## monolayer BiOBr on Ti2CCl2
ML-r2SCAN+rVV10 results
unrelaxed work of separation W$_{sep}$: 0.23 J m⁻²

## Ce$_{2}$Pd$_{5}$B$_{4}$ (110) (space group C2/m, #12)
ML-r²SCAN results
electron work function: 3.44 eV

## Os5Ga3Si2 (space group Cmcm)
ML-r²SCAN results
formation enthalpy: -0.13 eV atom⁻¹

## Ba4Nb2TeO12 (space group R3m), N on O's site
ML-r2SCAN with HSE06 band edges results
remark: further charges may be stable
trap level E$_{t}$ − E$_{v}$ (0/-): 1.61 eV